Estimated by a model fitted to DFT

* alpha-quartz silicon(IV) oxide [P3221, #154], C_i-Lu_Si: ML-estimated HSE06 complex binding energy (energy released on pairing) for neutral defects 3.59 eV
* ferroelectric orthorhombic hafnium(IV) oxide, vanadium interstitial next to a carbon-for-oxygen substitution: estimated HSE06 complex binding energy (energy released on pairing) for C_O^+1 + vanadium_i^+2 → (C_O-vanadium_i)^+3 1.24 eV